* hexagonal GaN(0001)A/SrTiO3(100) stack: ML-r2SCAN+rVV10 with HSE06 band edges VBM of GaN relative to SrTiO3 0.41 eV
* NaYS2(10-11)/trigonal La2O3(0001) stack, coincidence cell 2: ML-r2SCAN+rVV10 with HSE06 band edges VBM of NaYS2 relative to La2O3 0.89 eV
* Cu2HgSiS4(010)/KCl(110) stack: ML-r2SCAN+rVV10 with HSE06 band edges VBM of Cu2HgSiS4 relative to KCl 2.32 eV
* MgI2(01-11)/Li2O(111) stack: ML-r2SCAN+rVV10 with HSE06 band edges VBM of MgI2 relative to Li2O -1.50 eV
* P-43m Cu3TaTe4(100) on P63/mmc MoS2(0001): ML-r2SCAN+rVV10 with HSE06 band edges VBM of Cu3TaTe4 relative to MoS2 0.79 eV
* AlSb(110)/InP(111)A stack, coincidence cell 2: ML-r2SCAN+rVV10 with HSE06 band edges VBM of AlSb relative to InP 0.48 eV
* C2/m BiSe2(10-1) on I4/mmm La2O2Te(101): ML-r2SCAN+rVV10 with HSE06 band edges VBM of BiSe2 relative to La2O2Te -0.52 eV
* Fm-3m K2S(111) on P-3m1 ThCu2P2(10-11): ML-r2SCAN+rVV10 with HSE06 band edges VBM of K2S relative to ThCu2P2 -2.05 eV
* AgInTe2(001)/HfPdSn(100) stack: ML-r2SCAN+rVV10 with HSE06 band edges VBM of AgInTe2 relative to HfPdSn -0.06 eV
* GaSb(110)/Si2N2O(100) stack, coincidence cell 3: ML-r2SCAN+rVV10 with HSE06 band edges VBM of GaSb relative to Si2N2O 2.67 eV
* Pm-3m Rb3AuO(100) on Fd-3m C(100): ML-r2SCAN+rVV10 with HSE06 band edges VBM of Rb3AuO relative to C 0.90 eV
* ZnF2(100)/KO(010) stack, coincidence cell 3: ML-r2SCAN+rVV10 with HSE06 band edges VBM of ZnF2 relative to KO -4.58 eV
* CaO(100)/BaSnO3(100) stack: ML-r2SCAN+rVV10 with HSE06 band edges VBM of CaO relative to BaSnO3 0.45 eV
* SrWO4(001)/Rb2S3(100) stack: ML-r2SCAN+rVV10 with HSE06 band edges VBM of SrWO4 relative to Rb2S3 -3.02 eV
* tetragonal HfO2(101)/Ca4As2O(101) stack: ML-r2SCAN+rVV10 with HSE06 band edges VBM of HfO2 relative to Ca4As2O -3.98 eV
* CaMg2As2(10-11)/IrF3(01-12) stack: ML-r2SCAN+rVV10 with HSE06 band edges VBM of CaMg2As2 relative to IrF3 0.86 eV
* SrMg2Bi2(10-11)/ZnTe(110) stack: ML-r2SCAN+rVV10 with HSE06 band edges VBM of SrMg2Bi2 relative to ZnTe 1.18 eV
* NaI(100)/Cu2CdGeS4(110) stack: ML-r2SCAN+rVV10 with HSE06 band edges VBM of NaI relative to Cu2CdGeS4 -0.93 eV
* TlAlF4(001)/SnO(001) stack: ML-r2SCAN+rVV10 with HSE06 band edges VBM of TlAlF4 relative to SnO -2.68 eV
* PtAs2(110)/K3AuO(110) stack: ML-r2SCAN+rVV10 with HSE06 band edges VBM of PtAs2 relative to K3AuO 0.13 eV
* ThOTe(001)/RbHoSe2(11-20) stack, coincidence cell 2: ML-r2SCAN+rVV10 with HSE06 band edges (remark: 4f levels left out) VBM of ThOTe relative to RbHoSe2 -0.18 eV
* GaAs(110)/CuGaSe2(101) stack, coincidence cell 2: ML-r2SCAN+rVV10 with HSE06 band edges VBM of GaAs relative to CuGaSe2 0.30 eV
* Fd-3m C(100) on I-42m Cu2CdSiTe4(001): ML-r2SCAN+rVV10 with HSE06 band edges VBM of C relative to Cu2CdSiTe4 -1.05 eV
* Ba2ZrS4(001)/rhombohedral LaAlO3(11-20) stack: ML-r2SCAN+rVV10 with HSE06 band edges VBM of Ba2ZrS4 relative to LaAlO3 1.80 eV